Q: What does ML-r2SCAN+rVV10 with HSE06 band edges give for ML GaSe contacted by AuAl2(111) (remark: this method failed a lab check)?
A: The ΦBn is 0.74 eV.